Formula; Space group; System; Theory; Remark; Result
cubic NiCuMoO; I-43m; -; ML-r2SCAN; -; shear elastic modulus 54 GPa
amorphous Ge41As3Se50S6; -; -; ML-r²SCAN+D3; a learned potential made the glass; predicted Eg excluding tail states 1.6 eV
triclinic Rb3ScS2O6·H2O; P-1; -; ML-r2SCAN; -; mh* 11 m₀
cubic TaN; Fm-3m; -; ML-r2SCAN; -; intrinsic resistivity at 300 K 17 μΩ·cm
orthorhombic Sr2MgP2; Ibam; Sr diffusion via vacancies, ion charge: 2, path: the easiest; ML-HSE06 on a learned potential's paths; -; migration barrier 0.8 eV
triclinic La3Y6Zr3Bi8N4; P1; -; ML-r2SCAN; -; predicted band gap Eg 0.0 eV
In0.875Ga0.125As0.25P0.75/AlAsSb (Sb content 25%) heterostructure (substrate: InP(001)); -; -; ML-HSE06+SOC; this method failed a lab check; VBO (first layer relative to the second layer) -0.2 eV
amorphous Hf-Si-Mg-O (cation ratio Hf:Si:Mg = 73:22:5); -; -; ML-r²SCAN with HSE06's shift; "a learned potential made the glass; this method failed a lab check"; predicted Tauc bandgap Eg 5.7 eV